Predictions of a model fitted to DFT for known or invented materials.

HfNi2Si2 on F-terminated diamond(111) by ML-DFT (r2SCAN) → interfacial energy -3.83 J m⁻²
La₅Si₃ in contact with 3C-SiC(100) by ML-DFT (r2SCAN) → interfacial energy 1.53 J m⁻²
VNi₃ in contact with GaN(101̄0) by ML-DFT (r2SCAN) → interfacial energy 1.76 J m⁻²
ScAs in contact with InAs(110) by ML-DFT (r2SCAN) → interfacial energy 0.73 J m⁻²
TiGe₂ in contact with InP(100) by ML-DFT (r2SCAN) → interfacial energy 0.77 J m⁻²
PdSn₃ in contact with c-BN(001) by ML-DFT (r2SCAN) → interfacial energy 4.64 J m⁻²
α-FeSi2 on AlN(000-1) by ML-DFT (r2SCAN) → interfacial energy 1.70 J m⁻²
Ti₂N in contact with GaSb(110) by ML-DFT (r2SCAN) → interfacial energy 1.11 J m⁻²
Mo₅Si₃ in contact with AlN(0001) by ML-DFT (r2SCAN) → interfacial energy 2.73 J m⁻²
TiPt8 on ZnO(0001) by ML-DFT (r2SCAN) → interfacial energy 0.83 J m⁻²
TaNi₂Ga in contact with AlN(0001) by ML-DFT (r2SCAN) → interfacial energy 2.23 J m⁻²
LaNi3 on GaAs(001) by ML-DFT (r2SCAN) → interfacial energy -1.16 J m⁻²
TaSi₂ in contact with c-BN(110) by ML-DFT (r2SCAN) → interfacial energy 4.03 J m⁻²
ScPt3 on InGaP2(110) by ML-DFT (r2SCAN) → interfacial energy 0.30 J m⁻²
TiNi2Ga on H-terminated diamond(110) by ML-DFT (r2SCAN) → interfacial energy 0.73 J m⁻²
NbB in contact with InP(100) by ML-DFT (r2SCAN) → interfacial energy 1.07 J m⁻²